Learned estimates of DFT results for materials that may not exist (not calculations)

With ML-r2SCAN+rVV10, we obtain for Cd and B on each other's sites in rhombohedral CdBSbS (R3m, No. 160) (charge: 0) an energy to exchange two nearby atoms of 2.59 eV. With ML-r2SCAN, we obtain for Se and Ta on each other's sites in Ta6Se (C2/c) (charge: 0) an energy to exchange two nearby atoms of 2.19 eV. Calculations on Hf and In on each other's sites in Hf2InC (P63/mmc) (charge: 0) with ML-r2SCAN yield an energy to exchange two nearby atoms of 4.91 eV. With ML-r2SCAN+rVV10, we obtain for Ga and Te on each other's sites in rhombohedral Co$_{5}$Ga$_{4}$Te$_{2}$ (R-3m, No. 166) (charge: 0) an energy to exchange two nearby atoms of 1.67 eV.